Q: What does ML-r2SCAN+rVV10 with HSE06 band edges give for interstitial strontium in monoclinic Hf3 Na4 S11 Sr2 Zn1 [P2/c] (remark: further charges may be stable)?
A: The ε(+/0) − Ev is 2.46 eV.

Q: What does ML-r2SCAN with HSE06 band edges give for interstitial oxygen in orthorhombic Mg1 O4 Sr3 [Pmn2_1] (remark: further charges may be stable)?
A: The ε(+/0) − Ev is 0.47 eV.

Q: What does ML-HSE06 hybrid DFT give for a molybdenum-on-lanthanum antisite defect in orthorhombic La2 Mo1 O5 [Pnma] (remark: further charges may be stable)?
A: The ε(+/0) − Ev is 1.08 eV.

Q: What does ML-r2SCAN+rVV10 with HSE06 band edges give for Cs on Li's site in Cs2LiAlP2 [Ibam] (remark: further charges may be stable)?
A: The ε(+/0) − Ev is 0.42 eV.